However they are worded, all statements below give machine-learned estimates of the named method's results, not calculations or measurements. Some random noise has been added.

Note that the ML-predicted HSE06 neutral-pair binding energy for the Sn_Te substitutional defect with the Mo monovacancy as its nearest neighbour in monolayer MoTe2 is 1.6 eV.
The ML-predicted HSE06 result for the defect-pair binding energy (all species neutral, positive for attraction) of the first-neighbour pair formed by Sb substituting for Si and one B atom in an interstitial position in Si2N2O is 2.5 eV.
Density functional theory with ML-predicted HSE06 puts the pairing energy (isolated neutral defects minus neutral pair, positive if bound) for a pair of adjacent defects in α-Al2O3 comprising Au substituting for Al and Cl on the O sublattice at 6.58 eV.
Property: neutral-pair binding energy (positive when the pair is more stable than its separate neutral parts); system: Be on the Zn sublattice paired with a single Zn vacancy at nearest-neighbour distance in zinc-blende ZnSe; ML-predicted HSE06 value: 0.57 eV.
In this work, the neutral-state binding energy for Re at a site normally held by Hf as a nearest neighbour of a single As atom replacing O in polar orthorhombic HfO2 at the ML-predicted HSE06 level is 2.4 eV.
Evaluating the neutral complex binding energy for Mn at an interstitial site captured by the Ga vacancy in InGaZnO4 with ML-predicted HSE06 gives 8.6 eV.
We consider a defect pair in InP with a single Ta atom replacing In next to C on the P sublattice, for which the ML-predicted HSE06 association energy (energy released on pairing, with all species neutral) is 1.7 eV.
If you need the binding energy (cost of moving the two defects far apart, all species neutral) for the Ta adatom paired with an extra Ag atom on the monolayer at nearest-neighbour distance in monolayer MoTe2, ML-predicted HSE06 gives -0.39 eV.
According to ML-predicted HSE06, the pair binding energy (energy of the isolated neutral defects minus that of the neutral pair) for the nearest-neighbour configuration of P substituting for S and Cl substituting for S in monolayer MoS2 equals 1.7 eV.
The ML-predicted HSE06 value of the pairwise binding energy for the 1NN complex of Co substituting for Zr with a single C interstitial in monoclinic ZrO2 (remark: all defects neutral) is about 3.5 eV.
Q: What is the ML-predicted HSE06 pair stabilization energy (energy saved by combining two neutral defects into a neutral complex) for O at a site normally held by F directly beside one In atom in place of a host Ca atom in CaF2 (Fm-3m)? A: about 5.70 eV.
According to ML-predicted HSE06, the defect-defect binding energy for a defect pair in θ-Al2O3 with an extra B atom between lattice sites next to Ge occupying one Al site (remark: all defects neutral) equals 1.95 eV.
The table lists the ML-predicted HSE06 pairing energy (isolated neutral defects minus neutral pair, positive if bound) for one Si atom in place of a host F atom immediately neighbouring the Li_i defect in fluorite CaF2 as 3.0 eV.
The ML-predicted HSE06 data give the binding energy (cost of moving the two defects far apart, all species neutral) for BAs (F-43m) containing Se at a site normally held by As and a single Fe atom replacing B as nearest neighbours as about 1.25 eV.
ML-predicted HSE06 puts the neutral-pair binding energy (positive when the pair is more stable than its separate neutral parts) for a pair of adjacent defects in wurtzite AlN comprising the Au_i defect and an interstitial Pd atom at 3.7 eV.
Within ML-predicted HSE06, the pair binding energy (energy of the isolated neutral defects minus that of the neutral pair) for one Cr atom in an interstitial position and a single Ag interstitial side by side in SnO2 comes to 0.9 eV.
In this work, the binding energy (energy released when two neutral defects form a neutral pair) for an interstitial B atom directly beside the Bi_O substitutional defect in zircon, ZrSiO4 at the ML-predicted HSE06 level is 2.3 eV.
